A Ti dopant on a Nb site (Ti_Nb) in orthorhombic niobium palladium selenide Nb2Pd3Se8 [Pbam, No. 55] was studied in ML-r2SCAN with HSE06 band edges (remark: further charges may be stable), where its transition level above valence band (0/-1) equals 0.16 eV.
Within ML-HSE06, antisite As on the Ga sublattice (As_Ga) in tetragonal aluminum gallium arsenide Al4Ga3As7 [I-4, No. 82] (remark: further charges may be stable) is found to have a transition level above valence band (0/-1) of 1.97 eV.
Within ML-DD-RSH-CAM, a Li dopant on an Al site (Li_Al) in monoclinic ordered AlGe0.5Si0.5Te3 [Cm, No. 8] (remark: further charges may be stable) is found to have a transition level above valence band (0/-1) of 0.21 eV.
Te vacancy in AgZnInTe3 [Cm] was studied in ML-r2SCAN+rVV10 with HSE06 band edges (remark: further charges may be stable), where its transition level above valence band (0/-1) equals 0.76 eV.
Substitutional Ga (Ga_Si) in orthorhombic Si [Cmcm, No. 63] was studied in ML-HSE06 (remark: further charges may be stable), where its transition level above valence band (0/-1) equals 0.03 eV.
Within ML-r²SCAN, a Cr dopant on a Cu site (Cr_Cu) in cubic copper oxide Cu2O [Pn-3m, No. 224] (remark: further charges may be stable) is found to have a transition level above valence band (0/-1) of 1.76 eV.
Interstitial S in Na5SbWSe6S2 [Cm] was studied in ML-HSE06 (remark: further charges may be stable), where its transition level above valence band (0/-1) equals 2.01 eV.
A Ca dopant on a Ba site (Ca_Ba) in cubic barium tin oxide BaSnO3 [Pm-3m, No. 221] was studied in ML-DD-RSH-CAM (remark: further charges may be stable), where its transition level above valence band (0/-1) equals 4.26 eV.
Sb on Se's site in RuPSe [P21/c] was studied in ML-r2SCAN with HSE06 band edges (remark: further charges may be stable), where its transition level above valence band (0/-1) equals 0.07 eV.
A Zr dopant on an Er site (Zr_Er) in orthorhombic rubidium erbium cadmium telluride RbErCdTe3 [Cmcm, No. 63] was studied in ML-r2SCAN+rVV10 with HSE06 band edges (remark: further charges may be stable; 4f levels left out), where its transition level above valence band (0/-1) equals 1.92 eV.
A Li dopant on a Mg site (Li_Mg) in triclinic magnesium zirconium nitride Mg4ZrN4 [P-1, No. 2] was studied in ML-HSE06 (remark: further charges may be stable), where its transition level above valence band (0/-1) equals 0.62 eV.
A Mo dopant on a Ca site (Mo_Ca) in α-CaSiN2 was studied in ML-r2SCAN with HSE06 band edges (remark: further charges may be stable), where its transition level above valence band (0/-1) equals 3.39 eV.
Within ML-DD-RSH-CAM, a vanadium dopant on a Cu site in tetragonal lithium copper tungsten oxide Li3Cu3W4O18 [P4_3, No. 78] (remark: further charges may be stable) is found to have a transition level above valence band (0/-1) of 2.86 eV.
Cl on S's site in Ge3Ir2S3 [R-3] was studied in ML-HSE06 (remark: further charges may be stable), where its transition level above valence band (0/-1) equals 1.20 eV.
Nb on W's site in Sr3WN4 [Pmn21] was studied in ML-r2SCAN with HSE06 band edges (remark: further charges may be stable), where its transition level above valence band (0/-1) equals 0.85 eV.
An O self-interstitial (O_i) in orthorhombic rubidium strontium indium oxide RbSrInO3 [Cmcm, No. 63] was studied in ML-HSE06 (remark: further charges may be stable), where its transition level above valence band (0/-1) equals 2.30 eV.